A fitted model's guesses:

SiO2/HfO2 (amorphous, oxide dipole layer with Ce/Ti = 75/25) by ML-r²SCAN (remark: a learned potential made the glass; this method failed a lab check; the HfO2 is largely crystalline) => ΔV_T -0.45 V
monoclinic Ba8Y3Nb3P2O22 in P2_1 by ML-r²SCAN => average electron effective mass 2.6 m_e
a-Si0.84Al0.16O1.92 by an ML model of a learned potential => density 2.2 g/cc
cubic gold in Fd-3m, dilute-limit Zr incorporation by ML-r²SCAN => E_sol relative to the pure solute element -1.8 eV
orthorhombic Mn2Ni5Cu5(021) surface in Pmmm by ML-RPBE => ΔE_ads(CH3) at the RPBE level 0.7 eV
triclinic Ca4NpAl2N5 in P1, neutral Vac_{Al}, Al-rich growth conditions by ML-r²SCAN => defect formation enthalpy ΔH_f 2.8 eV
MgPo2 in Pnnm, Po and Mg on each other's sites, charge: 0 by ML-r²SCAN => E_f (close antisite pair) 2.7 eV
triclinic Sr2Ca2SiTeSe in P1 by ML-r2SCAN+rVV10 => ΔE_f -1.5 eV atom⁻¹
BaCa(CS3)2 in P321, (0001) surface, from the bulk band edges by ML-HSE06 => VBM depth below vacuum 6.5 eV
monoclinic C17H17N3O2S in P2_1 by ML-r2SCAN+rVV10 => ΔE_f -0.1 eV atom⁻¹
Ni3C(01-12) [R-3c] with a Sm(0001) [P6_3/mmc] overlayer by ML-r2SCAN+rVV10 (remark: this method failed a lab check) => W_sep 3.8 J/m2
RhSbO4 in I41md, Cl on O's site by ML-HSE06 (remark: further charges may be stable) => (+/0) defect level above the top of the valence band 1.9 eV
tetragonal Sr3PbCl8 in I4/mmm by ML-HSE06 => predicted E_g 5.4 eV
triclinic Li3NbMo2Se4 in P-1, neutral Vac_{Se}, Se-rich growth conditions by ML-r2SCANh => defect formation enthalpy ΔH_f 3.9 eV
LuMgCrS4 in Imma, (010) surface by ML-r2SCAN+rVV10 => surface energy per unit area 0.9 J/m2
rhombohedral Na3AsBr4Cl2 in R3 by ML-r²SCAN => optical dielectric constant calculated with r2SCAN 3.4
amorphous Co87B6Y7 by ML-r²SCAN (remark: a learned potential made the glass; the modulus is about 15% above a fully relaxed glass's) => modulus of elasticity in tension 134 GPa
monoclinic Ba2SiTe2Se2 in P2_1/m, Se_{Te}, growth conditions giving the lowest defect formation energy by ML-r2SCAN+rVV10 with HSE06 band edges (remark: further charges may be stable) => midgap formation energy 0.0 eV
hexagonal Zr5Si5Sn3Pb3(11-20) surface in P-62m by ML-r2SCAN+D4 => workfunction 4.1 eV
monoclinic GaGeSe in Cc by ML-r2SCAN+rVV10 => lattice contribution to the thermal conductivity at 300 K (directional average, single isotope per element, r2SCAN + BTE) 12 W/m-K
Pb(001)/B-terminated rhombohedral MoB2-type MoB2(0001) interface by ML-r2SCAN+rVV10 (remark: this method failed a lab check) => W_sep 1.4 J/m2
hexagonal Sr5InBi3(0001) surface in P6_3/mcm by ML-BEEF-vdW, on RPBE's structures => energy of adsorption E_ad of hydrogen at the BEEF-vdW level -0.4 eV
Zr6Co2SnIrRu2 in C2/m by ML-r²SCAN => electrical resistivity at 300 K 56 μΩ cm
Ca3Ga3TaGe2O14 in P321, Ga and Ge on each other's sites, charge: 0 by ML-r²SCAN => E_f (close antisite pair) 0.8 eV